Surrogate-model predictions

hexagonal molybdenum monocarbide (11-20) deposited on monoclinic Pt<sub>5</sub>Se<sub>4</sub> (001) was studied in surrogate r2SCAN+rVV10, where its work of separation W<sub>sep</sub> equals 2.27 J/m^2.
Within surrogate r2SCAN+rVV10, cubic iridium (110) deposited on orthorhombic V<sub>6</sub>Si<sub>5</sub> (011) is found to have a work of separation W<sub>sep</sub> of 5.49 J/m^2.
orthorhombic barium zinc oxysulfide (001) deposited on cubic silicon (111) was studied in surrogate r2SCAN+rVV10, where its work of separation W<sub>sep</sub> equals 1.27 J/m^2.
Within surrogate r2SCAN+rVV10, hexagonal BaAg<sub>5</sub> (11-21) deposited on monoclinic bismuth dioxide (100) (remark: this method failed a lab check: work of separation) is found to have a work of separation W<sub>sep</sub> of 1.69 J/m^2.
cubic zirconium oxysulfide (110) deposited on cubic silver oxide (110) was studied in surrogate r2SCAN+rVV10, where its work of separation W<sub>sep</sub> equals 1.34 J/m^2.
cubic TbNiSb (110) deposited on cubic MgSe<sub>2</sub> (110) was studied in surrogate r2SCAN+rVV10, where its work of separation W<sub>sep</sub> equals 1.84 J/m^2.
cubic gallium antimonide (111)B deposited on rhombohedral SnSb<sub>2</sub>Te<sub>4</sub> (0001) was studied in surrogate r2SCAN+rVV10, where its work of separation W<sub>sep</sub> equals 0.44 J/m^2.
Within surrogate r2SCAN+rVV10, cubic lanthanum tristannide (111) deposited on tetragonal HfSiS (001) is found to have a work of separation W<sub>sep</sub> of 0.61 J/m^2.
Within surrogate r2SCAN+rVV10, Fd-3m LuIr2(110) on Pnma Ru2Si(100) is found to have a work of separation W<sub>sep</sub> of 5.08 J/m^2.
Cmcm YSi(001) on Fm-3m Ir(111) was studied in surrogate r2SCAN+rVV10, where its work of separation W<sub>sep</sub> equals 3.82 J/m^2.
Within surrogate r2SCAN+rVV10, tantalum nitride (11-20) (P-6m2) deposited on L12 ThRh<sub>3</sub> (100) is found to have a work of separation W<sub>sep</sub> of 4.27 J/m^2.
Within surrogate r2SCAN+rVV10, Im-3m K(100) on Pm-3m Ti3AlC(100) is found to have a work of separation W<sub>sep</sub> of 0.64 J/m^2.